Surrogate-model predictions

ML-r²SCAN+rVV10 run on I4/mmm WSi2(110) on Pm-3m PaIr3(111) finished: ideal work of separation (W_sep) = 4.1 J/m²